{"compound": "γ-tantalum oxynitride", "system": "Ni_{O}", "method": "ML-DD-RSH-CAM", "remark": "further charges may be stable", "trap level Et − Ev (0/1+) [eV]": 2.90}
{"compound": "non-crystalline SnInGaOx (Sn:In:Ga = 60:29:11)", "method": "ML-r²SCAN+rVV10", "remark": "a learned potential made the glass", "density (d) [g/cc]": 6.57}